Approximate values from a learned model for materials that may not exist (not simulated directly).

Crystal & Theory & Interface energy [J/m²] \\
\hline
InAs(110)/MgAu interface & ML-r²SCAN & 0.57 \\
Ga2AsSb(110)/TaB2 interface & ML-r²SCAN & 1.26 \\
diamond(111)/ScSi interface & ML-r²SCAN & 2.78 \\
ZnS(110)/AuSn interface & ML-r²SCAN & 0.77 \\
Mo on H-terminated diamond(111) & ML-r²SCAN & 2.12 \\
AlSb(001)/V3Ge interface & ML-r²SCAN & 1.19 \\
6H-SiC(000-1)/Cr interface & ML-r²SCAN & 2.40 \\
InAlP2(001)/Mo2N interface & ML-r²SCAN & 0.86 \\
c-BN(110)/ZrCr2 interface & ML-r²SCAN & 2.87 \\
CdSe(000-1)/NbB2 interface & ML-r²SCAN & 0.74 \\
Ca5Si3 on InAlP2(001) & ML-r²SCAN & -0.87 \\
6H-SiC(0001)/YPb3 interface & ML-r²SCAN & 1.30 \\